{"formula": "CaMg2Pt2", "sg": "I4/mmm", "xc": "ML-r2SCAN meta-GGA", "minimum plasma frequency [eV]": 4.93}
{"formula": "Au3Pd2Cu2Ge4", "sg": "Immm", "xc": "ML-r2SCAN meta-GGA", "minimum plasma frequency [eV]": 4.41}
{"formula": "Fe4SiC2Bi", "sg": "P-6m2", "xc": "ML-r2SCAN meta-GGA", "minimum plasma frequency [eV]": 1.78}
{"formula": "V2WBC3", "sg": "Cm", "xc": "ML-r2SCAN meta-GGA", "minimum plasma frequency [eV]": 3.23}
{"formula": "BaSr2Ag2Sn2", "sg": "R-3m", "xc": "ML-r2SCAN meta-GGA", "minimum plasma frequency [eV]": 0.61}
{"formula": "In2Fe5Ir5", "sg": "R3", "xc": "ML-r2SCAN meta-GGA", "minimum plasma frequency [eV]": 2.48}
{"formula": "Ca4LaZrZnPd", "sg": "C2", "xc": "ML-r2SCAN meta-GGA", "minimum plasma frequency [eV]": 1.55}
{"formula": "PtCrSnO6", "sg": "P4_2nm", "xc": "ML-r2SCAN meta-GGA", "minimum plasma frequency [eV]": 0.33}
{"formula": "Y8CoRuPd2", "sg": "P2/m", "xc": "ML-r2SCAN meta-GGA", "minimum plasma frequency [eV]": 1.72}
{"formula": "Ga2Cr3B4", "sg": "P2_1/c", "xc": "ML-r2SCAN meta-GGA", "minimum plasma frequency [eV]": 1.10}
{"formula": "ZrMo6P4Se", "sg": "P-6m2", "xc": "ML-r2SCAN meta-GGA", "minimum plasma frequency [eV]": 2.38}
{"formula": "La4Cu4Bi3Au9", "sg": "P2_1/m", "xc": "ML-r2SCAN meta-GGA", "minimum plasma frequency [eV]": 1.85}
{"formula": "Sc5Re8Si12", "sg": "Amm2", "xc": "ML-r2SCAN meta-GGA", "minimum plasma frequency [eV]": 1.11}
{"formula": "Er2Zr2Ir3", "sg": "R-3m", "xc": "ML-r2SCAN meta-GGA", "minimum plasma frequency [eV]": 3.59}
{"formula": "Pt5AgNi4", "sg": "P4/mmm", "xc": "ML-r2SCAN meta-GGA", "minimum plasma frequency [eV]": 5.27}
{"formula": "Hf3Zn2Cr4", "sg": "C2/m", "xc": "ML-r2SCAN meta-GGA", "minimum plasma frequency [eV]": 1.51}
{"formula": "LaScRh2B2N2", "sg": "P4mm", "xc": "ML-r2SCAN meta-GGA", "minimum plasma frequency [eV]": 3.23}
{"formula": "In4Hf3", "sg": "I4/mmm", "xc": "ML-r2SCAN meta-GGA", "minimum plasma frequency [eV]": 3.28}
{"formula": "Li5ZrAs5", "sg": "C2/m", "xc": "ML-r2SCAN meta-GGA", "minimum plasma frequency [eV]": 1.03}
{"formula": "Sr3Sb4Ge2", "sg": "C2/m", "xc": "ML-r2SCAN meta-GGA", "minimum plasma frequency [eV]": 1.07}
{"formula": "Sr3NiGe3", "sg": "C2/m", "xc": "ML-r2SCAN meta-GGA", "minimum plasma frequency [eV]": 1.40}
{"formula": "Sc8IrZn2", "sg": "C2/m", "xc": "ML-r²SCAN+rVV10", "minimum plasma frequency [eV]": 1.34}
{"formula": "Cu5BiAs2", "sg": "Immm", "xc": "ML-r²SCAN+rVV10", "minimum plasma frequency [eV]": 4.56}
{"formula": "Ni6Ge3Sb", "sg": "Pmc2_1", "xc": "ML-r2SCAN meta-GGA", "minimum plasma frequency [eV]": 2.61}
{"formula": "MgZn6In4Ga17Co4", "sg": "I4/mmm", "xc": "ML-r2SCAN meta-GGA", "minimum plasma frequency [eV]": 2.79}
{"formula": "Nd2Mn4Ni2Ge3Ir", "sg": "R3m", "xc": "ML-r2SCAN meta-GGA", "minimum plasma frequency [eV]": 1.58}
{"formula": "Ti12Al7Ni2Ru2Rh", "sg": "P2/m", "xc": "ML-r2SCAN meta-GGA", "minimum plasma frequency [eV]": 1.30}
{"formula": "SrGa2Ni3", "sg": "R-3m", "xc": "ML-r2SCAN meta-GGA", "minimum plasma frequency [eV]": 2.66}
{"formula": "HfY4Re5", "sg": "P4/mmm", "xc": "ML-r2SCAN meta-GGA", "minimum plasma frequency [eV]": 2.74}
{"formula": "Pt5Ge", "sg": "Cmme", "xc": "ML-r2SCAN meta-GGA", "minimum plasma frequency [eV]": 3.21}
{"formula": "Sr4La3In3Si2Ni8Ir", "sg": "R3m", "xc": "ML-r2SCAN meta-GGA", "minimum plasma frequency [eV]": 1.82}
{"formula": "YLa5Ga6", "sg": "Cmmm", "xc": "ML-r2SCAN meta-GGA", "minimum plasma frequency [eV]": 3.16}